Q: What does ML-r2SCAN+rVV10 with HSE06 band edges give for Ti (0001) in contact with CaF2 (110) (fluorite structure)?
A: The electron barrier is 2.59 eV.

Q: What does ML-r2SCAN+rVV10 with HSE06 band edges give for Ge_S in BiAgP2S6 (P-1) (in the growth that favours it most) (remark: further charges may be stable)?
A: The formation energy with Fermi level in mid gap is 1.77 eV.

Task: estimate the ML-r2SCAN with hybrid band edges result for amorphous ZrO2 on SiGe (remark: a learned potential made the glass; this method failed a lab check).
Answer: electron barrier 1.47 eV

Q: What does ML-DFT (r2SCAN) give for BaB2O4 (barium metaborate) (R-3)?
A: The static permittivity is 7.0.

Task: estimate the ML-r2SCAN with HSE06's shift result for amorphous HfO2–MgO–La2O3 (89.8 mol% HfO2, 8.2 mol% MgO, 2 mol% La2O3) (remark: a learned potential made the glass; this method failed a lab check).
Answer: predicted Tauc gap 5.53 eV

Q: What does ML-DFT (r2SCAN) give for Sn2Ru (I4/mmm)?
A: The plasma frequency is 4.03 eV.

Task: estimate the ML-DFT (r2SCAN) result for the (0001) surface of LiMgHf3N4 (R3m).
Answer: work function 2.78 eV

Q: What does ML-hybrid DFT (HSE06) give for Ra2Sb2Pt3S2O9 (101) (P2_1) (from the bulk band edges)?
A: The ionization potential is 5.28 eV.